All results below come from a machine-learned surrogate that estimates what the named method would give; none is a calculation or measurement. Some random noise has been added.

In estimated DFT-HSE06, the complex binding energy for neutral defects (energy released on pairing) associated with the gold–manganese complex (Au_Al–Mn_i) in AlAs is 2.7 eV.
For reference, the estimated DFT-HSE06 trapping energy (energy released when the neutral cluster binds one more neutral interstitial) for interstitial vanadium added to a complex of one vacancy and three C on adjoining lattice sites in Ge is 4.9 eV.
For a vacancy with two Zn and two P on neighbouring lattice sites in diamond-cubic germanium, the cluster binding energy (isolated neutral vacancy and dopants minus the neutral cluster) at the estimated DFT-HSE06 level of theory is 4.4 eV.
For one silver atom in an interstitial position at the interface of WSi<sub>2</sub> (MoSi2 type) on Ge(001) (remark: an idealized interface), we find the estimated DFT-r2SCAN bulk-to-interface segregation energy to be -1.7 eV.
For a system consisting of the La(111)/Hf-terminated HfB<sub>2</sub>(0001) interface after the addition of 1.67 ML of carbon (remark: this method has passed no lab check, and failed one on pairs that react), the estimated r2SCAN+rVV10 relaxed work of separation is 3.7 J/m^2.
Based on estimated DFT-HSE06, the overall binding energy for a vacancy with two P and one S on neighbouring lattice sites in diamond cubic Si (Fd-3m) (remark: all defects neutral) is estimated at about 6.5 eV.
Turning to silicon-site arsenic neighboring an interstitial zirconium atom in quartz (SiO$_{2}$) (P3$_{2}$21), the estimated DFT-HSE06 E$_{bind}$ (> 0 is attractive) for neutral defects amounts to 4.6 eV.
Question: For Ge on Zn's site next to Si on Te's site in ZnTe (F-43m), what is the binding energy of the complex (energy released on pairing) for neutral pair from neutral constituents in estimated DFT-HSE06? Answer: 2.8 eV.
The short answer is that the estimated DFT-HSE06 binding energy (positive if they attract) (between neutral defects) for Cu_i–Sc_i in zinc-blende InP is about 0.5 eV.
Method: estimated DFT-r2SCAN; property: relaxed work of adhesion; structure: Rh(111) on CoSi(001) with phosphorus at 0.40 monolayer coverage trapped beneath the film (remark: not checked against measurements); value: about 1.7 J/m^2.
In this work, the best-site segregation energy for the a-La<sub>0.8</sub>Si<sub>0.2</sub>O<sub>1.6</sub>/Si(001) heterointerface hosting the Cu_i defect (remark: an idealized interface; a learned potential made the glass) at the estimated DFT-r2SCAN level is 0.19 eV.
As for interstitial zirconium sitting between the Lu<sub>3</sub>Si<sub>5</sub> film and the Si(111) surface (remark: an idealized interface), the dopant segregation energy (best interface site relative to the semiconductor interior, negative if the interface is preferred) with estimated DFT-r2SCAN comes out at -0.73 eV.
The estimated DFT-r2SCAN result for the segregation energy per dopant atom of the ScRh<sub>3</sub>/Si(001) interface with a single tungsten interstitial (remark: an idealized interface) is -2.8 eV.
With the estimated DFT-HSE06 functional, the Eb (neutral pair from neutral constituents, positive if bound) for Cd on Hf's site next to S on O's site in HfO2 (Pca21) works out to 1.4 eV.
For the (Wᵢ + Bi(N)) complex in wurtzite AlN, the binding energy (positive if they attract) (between neutral defects) at the estimated DFT-HSE06 level of theory is about 1.35 eV.
For the interface between Ni(001) and N-terminated ε-TaN-type TaN(11-21) containing oxygen at 11.4 atoms per nm² (remark: not checked against measurements), we find the estimated DFT-r2SCAN film-substrate work of separation (including relaxation, with the impurity remaining on the surface where it is more stable) to be 1.0 J/m^2.
With estimated DFT-HSE06, the E$_{b}$ (energy cost of separating the pair) for neutral defects for Fe on Si's site next to interstitial Ti in diamond cubic Si (Fd-3m) is 2.2 eV.
